Machine-learning estimates, not calculations

1. zinc-blende GaAs in F-43m, O on As's site next to Ti on Ga's site: estimated HSE06 pairing energy for neutral pair from neutral constituents (> 0 is attractive) 0.94 eV
2. α-quartz silica in P3_221, Be–Na complex (Be(Si)–Na(Si)): ML-estimated HSE06 pairing energy for Be(Si)[0] + Na(Si)[+1] → (Be(Si)-Na(Si))[+1] (> 0 is attractive) 3.33 eV
3. cubic yttrium oxide in Ia-3, S–Na complex (S(O)–Na(i)): ML-estimated HSE06 pairing energy for S(O)[0] + Na(i)[-1] → (S(O)-Na(i))[-1] (> 0 is attractive) 0.44 eV
4. monoclinic gallium oxide, As–Ga complex (As(O)–Ga(i)): ML-estimated HSE06 pairing energy for Fermi energy at mid-gap (> 0 is attractive) 1.2 eV
5. h-boron nitride in P6_3/mmc, Sc–Cl complex (Sc(B)–Cl(i)): ML-predicted HSE06 pairing energy for neutral pair from neutral constituents (> 0 is attractive) 1.31 eV
6. bixbyite indium oxide in Ia-3, Sc–Zn complex (Sc(In)–Zn(In)): ML-HSE06 pairing energy for Sc(In)[0] + Zn(In)[+1] → (Sc(In)-Zn(In))[+1] (> 0 is attractive) 0.36 eV
7. rock-salt magnesium oxide, Fe–Fe complex (Fe(i)–Fe(i)): ML-HSE06 pairing energy for Fe(i)[+2] + Fe(i)[+3] → (Fe(i)-Fe(i))[+5] (> 0 is attractive) -1.73 eV
8. wurtzite zinc oxide, Fe–vacancy complex (Fe(Zn)–Va(Zn)): ML-predicted HSE06 pairing energy for Fe(Zn)[+1] + Va(Zn)[0] → (Fe(Zn)-Va(Zn))[+1] (> 0 is attractive) 0.75 eV